# Machine-learning estimates for known or invented materials

| compound | symmetry | method | B_0 [GPa] |
|---|---|---|---|
| RuCuAl3 | P3m1, trigonal | ML-r2SCAN | 149 |
| Ag2Sn10Bi9Pd3 | P-31m, trigonal | ML-r²SCAN+rVV10 | 63 |
| Co2Ni5Pd2 | C2/m, monoclinic | ML-r2SCAN | 203 |
| RhPtP | F-43m, cubic | ML-PBEsol | 239 |
| Hf2TaGa2 | P4/mbm, tetragonal | ML-r2SCAN | 149 |
| HgIn4Al2As4Se4 | P1, triclinic | ML-r²SCAN+rVV10 | 48.5 |
| ScGeMnSi2 | C2/m, monoclinic | ML-r2SCAN | 101 |
| ordered YIn3.5Ga3.5S12 | C2/m, monoclinic | ML-r²SCAN+rVV10 | 50.3 |